Within ML-r2SCAN, Co15S16 in C2/m is found to have a size of the spin polarisation at Fermi level of 1 %.
Al_Sn in Be2SnSiAs4 in I-4, tetragonal (growth conditions giving the lowest defect formation energy) was studied in ML-r2SCAN with HSE06 band edges (remark: further charges may be stable), where its formation energy with Fermi level at valence band top (charge 0) equals 0.5 eV.
Within ML-r2SCAN+U, ZnCrO(AsO4) in C2/c, monoclinic is found to have a net magnetic moment of 0.00 μB/atom.
Within ML-HSE06 with spin–orbit coupling, the GaAsSb (Sb fraction 0.75)/InP heterojunction, pseudomorphic on InP(110) is found to have an estimated second layer's gap of 1.4 eV.
CrZn6 in Fm-3m, cubic was studied in ML-r2SCAN+rVV10, where its size of the spin polarisation at Fermi level equals 1 %.
Mn4CuIrSi2 in P-4m2, tetragonal was studied in ML-r2SCAN, where its states at Fermi level with spin-orbit coupling equals 0.44 per eV per atom.
amorphous Ge91Si9 was studied in ML-r2SCAN (remark: a learned potential made the glass), where its mean bond length equals 2.52 Å.
Within ML-r2SCAN, AgZn3InSe5 in P1, triclinic is found to have a mean sound speed of 2.2 km/s.
Sc2AlGe2 in P4/mbm, tetragonal was studied in ML-r2SCAN, where its longitudinal sound speed equals 6.2 km/s.
HfNbAuB in P-3m1, trigonal was studied in ML-r2SCAN, where its mean sound speed equals 2.5 km/s.
Within ML-r2SCAN+U, Ba12Ti8O27 in P-1, triclinic is found to have a hole density of states mass of 5 m_e.
Within ML-r2SCAN, InScMg in I4mm is found to have a resistivity times mean free path of 19 ×10⁻¹⁶ Ω m².
Nb4SiN2S in P-6m2, hexagonal was studied in ML-r2SCAN, where its width of hyperbolic range equals 0.00 eV.
CaPd3Zn2 in P4/mmm was studied in ML-r2SCAN, where its colour CIELAB (L*) equals 81.
Within ML-r2SCAN, Zr2Sc3Ni in P6_3/mmc, hexagonal is found to have a lowest plasma frequency of 1.9 eV.
Sc8SiSe3S4 in R3m, rhombohedral was studied in ML-r2SCAN, where its reflectance (550 nm) equals 33 %.